{"compound": "NbLaP glass (atomic ratio Nb:La:P = 77:18:5)", "method": "ML-r2SCAN meta-GGA", "remark": "a learned potential made the glass; the modulus is about 15% above a fully relaxed glass's", "modulus of elasticity [GPa]": 69}
{"compound": "amorphous Si65P19Y16 oxide", "method": "ML-r2SCAN+rVV10", "remark": "a learned potential made the glass", "modulus of elasticity [GPa]": 64}
{"compound": "amorphous AsPSeS (atomic ratio As:P:Se:S = 32:14:38:16)", "method": "ML-r2SCAN+rVV10", "remark": "a learned potential made the glass", "modulus of elasticity [GPa]": 16.2}
{"compound": "amorphous Ga₁₉.₇Zn₁₁.₅Sn₆.₆In₃.₃O₅₉", "method": "ML-r2SCAN+rVV10", "remark": "a learned potential made the glass", "modulus of elasticity [GPa]": 112}